Estimates from a network trained on simulations (not calculations):

ML-BEEF-vdW, on RPBE's structures run on Pt4Au5 (space group I4/mmm), (301) surface finished: ΔE_ads of S* (DFT, BEEF-vdW) = -1.25 eV
ML-r2SCAN meta-GGA run on Cu5ZnP(11-20) (space group P-6m2) finished: energy of oxygen adsorption with the regularized-restored SCAN (r²SCAN) functional = 0.27 eV
ML-RPBE run on Ta6In2Pd9As(001) (space group C2) finished: RPBE-calculated chlorine adsorption energy ΔE_Cl* = -0.64 eV
an ML model of the study of adsorption in HSE06 (starting from r²SCAN's structures) run on Ni2ScSi (space group P63/mmc), (0001) surface finished: hydrogen adsorption energy calculated with the HSE06 hybrid functional = -1.06 eV